Estimates, from a fitted model

Columns: ML-estimated lattice parameter [Å]; ML-estimated highest phonon frequency [cm⁻¹]; ML-estimated formation enthalpy [eV/at.]
Co$_{3}$AlC (Pm$\bar{3}$m) = 3.59, 645, -0.22
Pr$_{3}$NbSb$_{5}$ (P6$_{3}$/mcm) = 9.4, 207, -1.0
Ca$_{2}$Te$_{2}$Br$_{2}$O$_{5}$ (P$\bar{4}$) = 5.99, 690, -2.0
TaAu$_{2}$ (P6$_{3}$/mmc) = 3.96, 161, -0.10
KSmSe$_{2}$ (R$\bar{3}$m) = 4.26, 176, -2.0
GeLa$_{6}$S$_{8}$ (R$\bar{3}$) = 10.7, 301, -2.3
K8Hg10Zn (P4/nnc) = 9.9, 158, -0.24
MoFe$_{2}$Sn (I4/mmm) = 5.86, 253, 0.02
Bi$_{2}$Mn$_{2}$O$_{7}$ (Fd$\bar{3}$m) = 10.0, 675, -1.6
YbBiTi (F$\bar{4}$3m) = 6.24, 206, -0.58
BaFeNO (P6$_{3}$mc) = 4.81, 784, -1.4
SrLi$_{2}$Mg$_{2}$Si$_{2}$ (R$\bar{3}$m) = 4.51, 392, -0.36
Ga4Cu8Dy (I4/mmm, No. 139) = 8.5, 280, -0.24
SrGa$_{5}$ (P6/mmm) = 4.75, 231, -0.34
CeNbGe$_{3}$ (P6$_{3}$/mmc) = 6.7, 284, -0.69
Ca$_{0.4}$Ba$_{1.6}$SiO$_{4}$ (I4$_{1}$/amd) = 6.8, 964, -3.4